Estimated by a model fitted to DFT

{"formula": "Fe(110)/C49-structured TiSi2(010)", "xc": "estimated r2SCAN+rVV10", "remark": "this method has passed no lab check, and failed one on pairs that react", "interfacial work of separation [J/m^2]": 3.9}
{"formula": "tetragonal NbAs(001) with a cubic Co2MnGa(111) overlayer", "xc": "estimated r2SCAN+rVV10", "interfacial work of separation [J/m^2]": 4.9}
{"formula": "hexagonal InGaO3(11-20) with a cubic Cr(100) overlayer", "xc": "estimated r2SCAN+rVV10", "remark": "this method failed a lab check: work of separation", "interfacial work of separation [J/m^2]": 2.4}
{"formula": "monoclinic Ag2ZnSiS4(010) with a rhombohedral Sb(0001) overlayer", "xc": "estimated r2SCAN+rVV10", "remark": "this method failed a lab check: work of separation", "interfacial work of separation [J/m^2]": 0.3}
{"formula": "Cmcm TiSi2(010) on P-43m Cu3TaSe4(100)", "xc": "estimated r2SCAN+rVV10", "remark": "this method failed a lab check: work of separation", "interfacial work of separation [J/m^2]": 1.4}
{"formula": "tetragonal AlInAs2(100) [zincblende (110)] with a cubic Co2MnAl(100) overlayer", "xc": "estimated r2SCAN+rVV10", "remark": "this method failed a lab check: work of separation", "interfacial work of separation [J/m^2]": 2.4}
{"formula": "cubic RbAu(110) with a cubic ThRh3(110) overlayer", "xc": "estimated r2SCAN+rVV10", "remark": "this method failed a lab check: work of separation", "interfacial work of separation [J/m^2]": 1.7}
{"formula": "P63/mmc PtSn(10-10) on P-3m1 CaCd2P2(10-11)", "xc": "estimated r2SCAN+rVV10", "remark": "this method failed a lab check: work of separation", "interfacial work of separation [J/m^2]": 1}
{"formula": "hexagonal GaN(11-20) with a cubic ScSe(100) overlayer", "xc": "estimated r2SCAN+rVV10", "remark": "this method failed a lab check: work of separation", "interfacial work of separation [J/m^2]": 2}
{"formula": "Fd-3m ZrMo2(110) on Pnma Ca3SiO(001)", "xc": "estimated r2SCAN+rVV10", "remark": "this method failed a lab check: work of separation", "interfacial work of separation [J/m^2]": 1.7}
{"formula": "Pm-3m ZrRu(100) on I4/m Ti5Se4(100)", "xc": "estimated r2SCAN+rVV10", "interfacial work of separation [J/m^2]": 2.2}
{"formula": "Al(111)/CdF2(110)", "xc": "estimated r2SCAN+rVV10", "remark": "this method failed a lab check: a work of adhesion's change between two substrates", "interfacial work of separation [J/m^2]": 1.4}
{"formula": "tetragonal TaTe4(100) with a cubic TiRu(100) overlayer", "xc": "estimated r2SCAN+rVV10", "interfacial work of separation [J/m^2]": 2.5}
{"formula": "tetragonal Gd2BiO2(001) with a tetragonal Hf5Te4(100) overlayer", "xc": "estimated r2SCAN+rVV10", "interfacial work of separation [J/m^2]": 1.5}
{"formula": "tetragonal In(101) with a cubic NdHg(100) overlayer", "xc": "estimated r2SCAN+rVV10", "interfacial work of separation [J/m^2]": 2}
{"formula": "rhombohedral Sb(01-15) with a tetragonal Mo5Si3(101) overlayer", "xc": "estimated r2SCAN+rVV10", "interfacial work of separation [J/m^2]": 2.3}
{"formula": "Pm-3m Sc3InN(110) on P63/mcm Zr5Si3(10-10)", "xc": "estimated r2SCAN+rVV10", "interfacial work of separation [J/m^2]": 2.8}
{"formula": "hexagonal Cr2AlC(0001) with an orthorhombic Co2Si(001) overlayer", "xc": "estimated r2SCAN+rVV10", "interfacial work of separation [J/m^2]": 5}
{"formula": "tetragonal Cu2ZnSnS4(100) with a cubic ScAs(100) overlayer", "xc": "estimated r2SCAN+rVV10", "remark": "this method failed a lab check: work of separation", "interfacial work of separation [J/m^2]": 0.7}
{"formula": "cubic Au(111) with a cubic LaSn3(100) overlayer", "xc": "estimated r2SCAN+rVV10", "interfacial work of separation [J/m^2]": 2.1}
{"formula": "Cd(0001)/B-ended ScB2(0001)", "xc": "estimated r2SCAN+rVV10", "remark": "this method has passed no lab check, and failed one on pairs that react", "interfacial work of separation [J/m^2]": 2.1}
{"formula": "Zn(0001) on SrVO3(110) (cubic perovskite structure)", "xc": "estimated r2SCAN+rVV10", "remark": "this method has passed no lab check, and failed one on pairs that react", "interfacial work of separation [J/m^2]": 0.7}
{"formula": "tetragonal NdOBr(001) with an orthorhombic GeF2(100) overlayer", "xc": "estimated r2SCAN+rVV10", "interfacial work of separation [J/m^2]": 0.2}
{"formula": "cubic Cs2PbCl6(111) with a hexagonal Tb(10-11) overlayer", "xc": "estimated r2SCAN+rVV10", "remark": "this method failed a lab check: work of separation", "interfacial work of separation [J/m^2]": 2.3}
{"formula": "monoclinic ScNbO4(110) with a cubic Mo3Si(100) overlayer", "xc": "estimated r2SCAN+rVV10", "remark": "this method failed a lab check: work of separation", "interfacial work of separation [J/m^2]": 1.9}
{"formula": "hexagonal GaN(0001)B with a 6H SiC(0001)A overlayer", "xc": "estimated r2SCAN+rVV10", "interfacial work of separation [J/m^2]": 7.3}
{"formula": "trigonal TiS2(0001) with a hexagonal Ti(10-10) overlayer", "xc": "estimated r2SCAN+rVV10", "remark": "this method failed a lab check: work of separation", "interfacial work of separation [J/m^2]": 3.3}
{"formula": "Pt3Sn(111)/LaGaO3(120)", "xc": "estimated r2SCAN+rVV10", "remark": "this method failed a lab check: a work of adhesion's change between two substrates", "interfacial work of separation [J/m^2]": 1.3}
{"formula": "tetragonal PrOBr(001) with a hexagonal SrAg5(0001) overlayer", "xc": "estimated r2SCAN+rVV10", "remark": "this method failed a lab check: work of separation", "interfacial work of separation [J/m^2]": 0.4}
{"formula": "cubic AlP(111)B with a rhombohedral Pt3Te4(0001) overlayer", "xc": "estimated r2SCAN+rVV10", "remark": "this method failed a lab check: work of separation", "interfacial work of separation [J/m^2]": 0.3}
{"formula": "cubic RhSi(100) with a rhombohedral PtTe(0001) overlayer", "xc": "estimated r2SCAN+rVV10", "interfacial work of separation [J/m^2]": 1.2}
{"formula": "Ccce AuSn4(001) on P3121 GeO2(10-10)", "xc": "estimated r2SCAN+rVV10", "remark": "this method failed a lab check: work of separation", "interfacial work of separation [J/m^2]": 1.7}